Formula & Space group & Functional & K0 [GPa] \\
\hline
In₁₂Sn₃Ge₃Te₂Se₂₅ & R3m, #160 & ML-r²SCAN+rVV10 & 39.1 \\
MgCdMnFe & F4̄3m, #216 & ML-DFT (r2SCAN) & 78 \\
radium difluoride & Pnma, #62 & ML-DFT (r2SCAN) & 53 \\
LaVP₃ & P6₃/mmc, #194 & ML-DFT (r2SCAN) & 99 \\
Ca₃CoGe₂ & Pnma, #62 & ML-DFT (r2SCAN) & 43.7 \\
HfGe & Cmcm, #63 & ML-DFT (PBEsol) & 145 \\
Mg₄Pt₂AgSi & P6̄m2, #187 & ML-r²SCAN+rVV10 & 103 \\
Ca₃In₂Zr₃O₁₂ & Ia3̄d, #230 & ML-DFT (PBEsol) & 106 \\